Learned estimates of DFT results for materials that may not exist (not simulated directly):

Formula  Symmetry  System  Theory  Remark  Result
La3Y6In6Ga12S8  No. 166  -  ML-r2SCAN  -  resistivity–mean free path product along the best axis 34.2 ×10⁻¹⁶ Ω m²
aluminum tantalate  No. 12  Al_i, Δμ at the growth limit of lowest defect ΔHf  ML-r²SCAN with HSE06 band edges  further charges may be stable  defect formation energy at the valence band maximum (q = +2) -3.97 eV
Ba3Bi2TeO9  No. 186  -  ML-HSE06  -  high-frequency polarizability α∞ 32.4 Å³ per formula unit
Ta12FeNi4Pt16W3  No. 156  -  ML-r2SCAN  -  hydrostatic bulk modulus 267 GPa
BaSc6In6O19  P63/mmc  -  ML-r²SCAN+U  -  θD 495 K
samarium orthoantimonate  No. 88  -  ML-r2SCAN  4f levels left out  predicted smallest valence-to-conduction band separation at the same k-point 3.37 eV
Au2MgMnS4  No. 121  evaluated at temperature T = 300 K  ML-r2SCAN  -  ω at 50% κph accumulation 32.8 cm-1
Hf2GeBi2  No. 29  -  ML-r²SCAN+rVV10  -  resistivity–mean free path product along the best axis 16.7 ×10⁻¹⁶ Ω m²